Estimated by a model fitted to DFT

{"compound": "film of L12 ScRh3(110) on hexagonal WC(10-10)", "method": "ML-predicted r2SCAN+rVV10", "interface separation energy [J m⁻²]": 4.73}
{"compound": "P21/m Ir4Si5(001) on Pm-3m TmMg(100)", "method": "ML-predicted r2SCAN+rVV10", "interface separation energy [J m⁻²]": 3.79}
{"compound": "film of orthorhombic Ru2Si(001) on orthorhombic Bi2SiO5(110)", "method": "ML-predicted r2SCAN+rVV10", "remark": "this method failed a lab check: work of separation", "interface separation energy [J m⁻²]": 1.74}
{"compound": "film of hexagonal ScB2(10-11) on rhombohedral CdCl2(0001)", "method": "ML-predicted r2SCAN+rVV10", "remark": "this method failed a lab check: work of separation", "interface separation energy [J m⁻²]": 0.44}
{"compound": "film of orthorhombic HfSi(001) on hexagonal Ru(10-10)", "method": "ML-predicted r2SCAN+rVV10", "interface separation energy [J m⁻²]": 4.17}
{"compound": "film of cubic LaSn3(110) on Fe2P-type Pd2Si(10-10)", "method": "ML-predicted r2SCAN+rVV10", "interface separation energy [J m⁻²]": 2.4}
{"compound": "film of hexagonal ZrNi3(10-10) on face-centered cubic Pd(100)", "method": "ML-predicted r2SCAN+rVV10", "interface separation energy [J m⁻²]": 4.24}
{"compound": "Pm-3m TaIr3(100) on Pm-3m Mg3NF3(100)", "method": "ML-predicted r2SCAN+rVV10", "remark": "this method failed a lab check: work of separation", "interface separation energy [J m⁻²]": 1.93}